Learned estimates of DFT results for real and hypothetical materials

Calculations on Co₁₃Pd₃ intermetallic (Amm2, orthorhombic) with ML-DFT (r2SCAN) yield a lowest plasma frequency of 5.57 eV.